Within ML-r²SCAN+rVV10 with HSE06 band edges, a H interstitial defect (H_i) in BiCuO2 (P2_1/m) (in the growth environment that most promotes this defect) (remark: further charges may be stable) is found to have a defect formation energy at the valence band maximum (q = -1) of 3.19 eV.
YMnZn4 (F-43m) was studied in ML-DFT-r2SCAN, where its total magnon bandwidth W_mag equals 111 meV.
Within ML-r²SCAN+rVV10 with HSE06 band edges, a Pbam lead zirconate (001)/I4/mmm xenon difluoride (101) junction is found to have a conduction-band edge of PbZrO3 above that of XeF2 of 1.84 eV.
Rb2BiMoO4(NbO4) (Ibca) (at a temperature of 300 K) was studied in ML-DFT-r2SCAN, where its 90% thermal conductivity accumulation frequency equals 447 cm-1.
Ba2PdPtGa6 (R-3m) was studied in ML-DFT-r2SCAN, where its elastic modulus c44 equals 43.7 GPa.
Within ML-DFT-r2SCAN, ThGe3 (Cmcm) is found to have a shear-wave speed c_s of 2.64 km/s.
FeHf14ZrO32 (P1) was studied in ML-DFT-r2SCAN, where its energy gain of the FM state over the most stable alternative spin configuration equals 0 meV per magnetic atom.
SrCaLa2Rh (P4/mmm) was studied in ML-DFT-r2SCAN, where its phonon free energy F_ph(100 K) equals 6.9 meV atom⁻¹.
Within ML-r²SCAN+rVV10, amorphous Zr34Mo26Y23Bi17 oxide (remark: a learned potential made the glass) is found to have an average bond length d_avg of 2.154 angstrom.
Y3Mg2In5Fe2 (P1) was studied in ML-DFT-r2SCAN, where its optical reflectivity R at 450 nm equals 55.7 %.
Eu3FeCo4Bi2 (R-3m) was studied in ML-DFT-r2SCAN, where its density ρ equals 9.05 g/cm3.
Within ML-DFT-r2SCAN, CaTl3Cr3P6S22 (C2) is found to have an elastic modulus c12 of 12 GPa.